Estimated by a model fitted to DFT

{"compound": "pyrite-type PtAs2(100) on a cubic antiperovskite Na3OCl(100) substrate", "method": "surrogate r²SCAN+rVV10", "interfacial work of separation [J/m²]": 1.43}
{"compound": "P21/m Nb2Se3(10-1) on Fm-3m NbC(100)", "method": "surrogate r²SCAN+rVV10", "interfacial work of separation [J/m²]": 0.86}
{"compound": "monoclinic ZrS3(001) on a tetragonal K2PtCl4(201) substrate", "method": "surrogate r²SCAN+rVV10", "interfacial work of separation [J/m²]": 0.18}
{"compound": "cubic TiN(100) on a cubic SrTe(100) substrate", "method": "surrogate r²SCAN+rVV10", "remark": "this method failed a lab check: work of separation", "interfacial work of separation [J/m²]": 0.5}